Learned estimates of DFT results for possibly hypothetical materials:

formula	space group	system	functional	result
monoclinic C6H14ClNO	P21	-	ML-r²SCAN, quasi-harmonic to first order	direction-averaged linear expansion coefficient αL(300 K) computed with the r2SCAN functional 26 10⁻⁶/K
cubic Ba2HfSnO6	Fm-3m	V_Sn^{0} defect, tin chemical potential at its upper limit	ML-r2SCAN	E_f 11.3 eV
trigonal Sr2Ta4Zn3In	P-3	-	ML-r2SCAN	estimated electronic band gap 0.0 eV
orthorhombic Ba3Pb2(BO3)3Cl	C2221	-	ML-r2SCAN	conduction-band effective mass 1.4 m_0
monolayer MoSSe (Se side down) on Cd(0001)	-	-	ML-r²SCAN+rVV10	rigid work of separation 0.5 J m⁻²
rhombohedral Al7Te10	R32	-	ML-r²SCAN and r²SCAN+rVV10	high-frequency dielectric constant 6.9
Ca3Sn2Te2PtPb4O19	P-1	temperature: 300	ML-r2SCAN	isotope-pure κph at T = 300 K, averaged over directions (BTE, r2SCAN) 1.7 W/m·K
triclinic K4Ba2CaV6SiO22	P1	-	ML-r²SCAN+U	B0 45 GPa